Approximate values from a learned model for possibly hypothetical materials.

ML-HSE06 with spin-orbit coupling where it matters, averaged at 300 K, over all directions run on Li6LaAs3 [P63mc] finished: average hole effective mass (HSE06) = 0.51 m_0
ML-r2SCAN run on amorphous 39.5SnO₂·19.8In₂O₃·28.7SiO₂·12HfO₂ (remark: a learned potential made the glass) finished: static dielectric constant ε_0 = 12.6
ML-r2SCAN run on Cs5 F9 Ru1 [Pmc2₁], (110) facet finished: surface energy = 0.21 J m⁻²
ML-r2SCAN with HSE06's shift run on amorphous Al₃₀Te₁₆Se₅₄ (remark: a learned potential made the glass; this method failed a lab check) finished: predicted Tauc gap energy E_T = 1.47 eV